Machine-learning estimates, not calculations

ML-r2SCAN+rVV10 predicts that a film of orthorhombic RbO (001) on monoclinic ZrO2 (111) has a work of separation of 0.3 J/m².